These calculated values have been blurred a little, so none is exact

Task: estimate the approximate HSE result for a pair made of an Y-on-Al substitution and a Ga-on-Al substitution in α-alumina (remark: some electrons of Ga_Al(-2) may be the host's own).
Answer: binding energy of the complex (Ga_Al′′ + Y_Al× ⇌ (Ga_Al-Y_Al)′′, positive means attraction) -0.07 eV

Q: What does approximate HSE give for C on O's site next to a vacancy of O in monoclinic HfO2 in P21/c?
A: The binding energy of the complex (C_O′′ + Vac_O•• ⇌ (C_O-Vac_O)×, positive means attraction) is 2.42 eV.